Task: estimate the ML-r²SCAN result for TaMnNi4Ir2 (space group Amm2).
Answer: predicted bandgap 0.00 eV

Q: What does ML-r²SCAN give for YEr4Lu3Te6Se2 (space group C2/m)?
A: The formation enthalpy is -1.56 eV atom⁻¹.

Q: What does ML-r2SCAN with HSE06 band edges give for a vacant O site in TlGeAsO6 (space group P321) (under the most favorable growth conditions for the defect) (remark: further charges may be stable)?
A: The defect formation energy at mid-gap is 0.07 eV.

Task: estimate the ML-DD-RSH-CAM result for Zn on Si's site in TiSiO4 (space group Cmmm) (remark: further charges may be stable).
Answer: (+/0) donor level above the valence band 0.57 eV